Pm-3m PbTiO₃ (100) covered by R-3c AlF₃ (01-12) by ML-r2SCAN+rVV10 (remark: this method failed a lab check) -> work of separation 0.9 J/m²
P6₃mc MoN (10-10) covered by P6₃/mmc NiAs (10-10), coincidence cell 4 by ML-r2SCAN+rVV10 (remark: this method failed a lab check) -> work of separation 2.0 J/m²
P6₃mc BeO (11-20) covered by Fm-3m RbI (110) by ML-r2SCAN+rVV10 (remark: this method failed a lab check) -> work of separation 0.3 J/m²
Fm-3m PbTe(111) on 4H SiC(10-10), fit 3 by ML-r2SCAN+rVV10 (remark: this method failed a lab check) -> work of separation 1.5 J/m²
P6₃mc CdBr₂ (0001) [4H polytype] covered by I4/mcm Mo₅Ge₃ (110) by ML-r2SCAN+rVV10 (remark: this method failed a lab check) -> work of separation 0.5 J/m²
P3221 SiO2(10-10) on P63/mmc Pt2B(0001) by ML-r2SCAN+rVV10 (remark: this method failed a lab check) -> work of separation 2.6 J/m²
P4/nmm NdSF (001) covered by P6₃/mmc Zn (0001), coincidence cell 2 by ML-r2SCAN+rVV10 (remark: this method failed a lab check) -> work of separation 0.5 J/m²
Cmcm InI (111) covered by P6/mmm YGa₂ (10-11), coincidence cell 2 by ML-r2SCAN+rVV10 (remark: this method failed a lab check) -> work of separation 0.8 J/m²
Fm-3m PrH₂ (110) covered by P6₃/mmc Nb₂AlC (0001) by ML-r2SCAN+rVV10 (remark: this method failed a lab check) -> work of separation 2.1 J/m²
Ibam Na₃AgO₂ (110) covered by Im-3m Li (110) by ML-r2SCAN+rVV10 (remark: this method failed a lab check) -> work of separation 1.5 J/m²
P3₂21 SiO₂ (01-11) covered by P4/mbm Hf₃Si₂ (111) by ML-r2SCAN+rVV10 (remark: this method failed a lab check) -> work of separation 2.4 J/m²
P6/mmm SrPd5(10-10) on P4/mmm MnGa(101) by ML-r2SCAN+rVV10 (remark: this method failed a lab check) -> work of separation 3.4 J/m²